C$_8$H$_{10}$Cs$_2$N$_2$Zn (010) in C2/c, from the bulk band edges by ML-HSE06 => ionization potential (IP) 6.39 eV
B-type Tb$_2$Si$_2$O$_7$ (01$\bar{1}$), from the bulk band edges by ML-r2SCAN (remark: 4f levels left out) => ionization potential (IP) 7.40 eV
Zr2(BO4)(PO4) in I-4, (110) surface, from the bulk band edges by ML-r2SCAN => ionization potential (IP) 7.99 eV
Si$_3$P$_4$ (210) in P$\bar{4}$3m, from the bulk band edges by ML-r2SCAN => ionization potential (IP) 5.36 eV
Ca2Sn3O8 in R-3m, (10-14) surface, from the bulk band edges by ML-r2SCAN => ionization potential (IP) 6.96 eV
Ba$_3$Al$_2$N$_4$ (110) in C2/c, from the bulk band edges by ML-HSE06 => ionization potential (IP) 2.18 eV
Ba$_3$Zn$_4$SnAs$_8$O$_{20}$ (010) in P$\bar{1}$, from the bulk band edges by ML-HSE06 => ionization potential (IP) 5.75 eV
MnCrSnF$_7$ (111) in C2/m, from the bulk band edges by ML-r2SCAN+U => ionization potential (IP) 5.55 eV